Surrogate-model predictions

Ni3N (0001)/SrPd2 (111) interface by ML-predicted r2SCAN+rVV10 -> work of separation 2.5 J/m²
Ti2GaN (0001)/LaCd (110) interface by ML-predicted r2SCAN+rVV10 -> work of separation 2.8 J/m²
CrB (010)/YCu5 (10-10) interface by ML-predicted r2SCAN+rVV10 -> work of separation 3.4 J/m²
I4/mmm Sr3Ti2O7(001) on R-3m CuGaO2(01-12) by ML-predicted r2SCAN+rVV10 -> work of separation 0.9 J/m²
R-3c LaCuO3(01-12) on Im-3m W(110) by ML-predicted r2SCAN+rVV10 -> work of separation 5.9 J/m²
CrB (010)/cubic SrZrO3 (110) interface by ML-predicted r2SCAN+rVV10 (remark: this method failed a lab check: work of separation) -> work of separation 2 J/m²
KHoS2 (0001)/MgI2 (0001) interface by ML-predicted r2SCAN+rVV10 -> work of separation 0.2 J/m²
YPt2 (110)/TlI (001) interface by ML-predicted r2SCAN+rVV10 (remark: this method failed a lab check: work of separation) -> work of separation 1 J/m²
hexagonal CuAlO2 (10-10)/Cu2CdGeSe4 (001) interface by ML-predicted r2SCAN+rVV10 -> work of separation 0.4 J/m²
Sb2Te (0001)/TiIr3 (111) interface by ML-predicted r2SCAN+rVV10 -> work of separation 2.1 J/m²
HfSi2 (010)/tetragonal MoO2 (001) interface by ML-predicted r2SCAN+rVV10 -> work of separation 3.8 J/m²
HfB2 (10-11)/YH2 (110) interface by ML-predicted r2SCAN+rVV10 -> work of separation 2 J/m²
P6/mmm AlB2(10-12) on Pm-3m TmMg(100) by ML-predicted r2SCAN+rVV10 -> work of separation 3.5 J/m²
Bi2MgO6 (101)/LaCrO3 (110) interface by ML-predicted r2SCAN+rVV10 -> work of separation 2.2 J/m²
SrMg (100)/β-Co (111) interface by ML-predicted r2SCAN+rVV10 -> work of separation 2.5 J/m²
InSb (100)/LaBr3 (11-20) interface by ML-predicted r2SCAN+rVV10 -> work of separation 0.2 J/m²
LaSn3 (110)/SiO2 (100) [P41212] interface by ML-predicted r2SCAN+rVV10 (remark: this method failed a lab check: work of separation) -> work of separation 2.5 J/m²
TiAlN2 (001) [rock salt (100)]/ThRh3 (111) interface by ML-predicted r2SCAN+rVV10 -> work of separation 2.9 J/m²
TaN (11-20) [P-6m2]/ScAl3N4 (010) [wurtzite (11-20)] interface by ML-predicted r2SCAN+rVV10 (remark: this method failed a lab check: work of separation) -> work of separation 2.6 J/m²
SrS2 (112)/Sr2TiO4 (001) interface by ML-predicted r2SCAN+rVV10 -> work of separation 0.6 J/m²
MnPt (110)/BaSiF6 (11-20) interface by ML-predicted r2SCAN+rVV10 (remark: this method failed a lab check: work of separation) -> work of separation 0.5 J/m²
Ta5B6 (010)/4H SiC (10-10) interface by ML-predicted r2SCAN+rVV10 (remark: this method failed a lab check: work of separation) -> work of separation 3.7 J/m²
VIr3 (100)/Cu3NbS4 (100) interface by ML-predicted r2SCAN+rVV10 (remark: this method failed a lab check: work of separation) -> work of separation 2.4 J/m²
Pd (001)/BaO-terminated BaSnO3 (001) interface by ML-predicted r2SCAN+rVV10 (remark: this method failed a lab check: a work of adhesion's change between two substrates) -> work of separation 1 J/m²
CuAu (001)/PrOI (001) interface by ML-predicted r2SCAN+rVV10 (remark: this method failed a lab check: work of separation) -> work of separation 0.5 J/m²
Na (110)/Co2Si (101) interface by ML-predicted r2SCAN+rVV10 -> work of separation 1.6 J/m²
PbTe (110)/RbLaS2 (10-14) interface by ML-predicted r2SCAN+rVV10 -> work of separation 0.5 J/m²
PdTe (10-10)/NdOCl (001) interface by ML-predicted r2SCAN+rVV10 (remark: this method failed a lab check: work of separation) -> work of separation 0.2 J/m²
CoGa3 (001)/NdOCl (001) interface by ML-predicted r2SCAN+rVV10 (remark: this method failed a lab check: work of separation) -> work of separation 0.4 J/m²
I4/mmm Bi2O2Se(112) on P63/mmc Al5C3N(0001) by ML-predicted r2SCAN+rVV10 -> work of separation 0.8 J/m²
Er (10-10)/Nb6C5 (021) interface by ML-predicted r2SCAN+rVV10 -> work of separation 3.8 J/m²
P-3m1 CaO2H2(0001) on P63/mmc LiO(10-12) by ML-predicted r2SCAN+rVV10 -> work of separation 0.9 J/m²